Surrogate-model predictions

1. 3C-SiC, nearest-neighbor pair of tin on the carbon site and rhenium in place of one silicon atom: ML-estimated HSE06 binding energy (positive if they attract) (Re_Si(0) + Sn_C(0) → Re_Si–Sn_C(0)) 0.67 eV
2. Hf0.5Zr0.5O2 in hafnia's polar orthorhombic form, with Hf and Zr in alternate (001) planes, substitutional Si on the Hf sublattice beside I on the O site: estimated HSE06 complex binding energy for total charge +8 1.94 eV
3. wurtzite AlN, first-neighbour pair formed by substitutional Zn on the Al site and one Sr atom in place of a host Al atom: ML-HSE06 binding energy associated with Sr_Al(-1) + Zn_Al(-1) → Sr_Al–Zn_Al(-2) -0.46 eV
4. β-Ga2O3 (C2/m), nearest-neighbour configuration of the K_i defect and Cu at an interstitial site: surrogate HSE06 binding energy (positive if they attract) (Cu_i(-1) + K_i(+1) → Cu_i–K_i(0)) 0.8 eV
5. α-quartz SiO2 (P3221), P_O-N_i pair: ML-predicted HSE06 charge-conserving binding energy for P_O(0) + N_i(0) → P_O–N_i(0) 3.08 eV
6. α-Al2O3, Fe_Al-Se_O pair: ML-predicted HSE06 binding energy (Fermi level at the conduction band's bottom) 0.73 eV
7. HfO2 (Pca21), V_Hf vacancy beside tungsten on the hafnium site: ML-HSE06 equilibrium binding energy at the host's own trapped hole's level 0.19 eV
8. wurtzite GaN, As_N substitutional defect next to substitutional Ag on the Ga site: ML-estimated HSE06 binding energy of the complex formed via Ag_Ga(+1) + As_N(+1) + 2 h⁺ → Ag_Ga–As_N(+4) 1.85 eV